Surrogate-model predictions

formula & space group & case & method & remark & transition level below conduction band (-2/-3) [eV] \\
\hline
monoclinic HfO2 & P21/c & Mn_i defect paired with a single Mg atom replacing Hf at nearest-neighbour distance & surrogate HSE06 & shallow levels aren't counted & 0.64 \\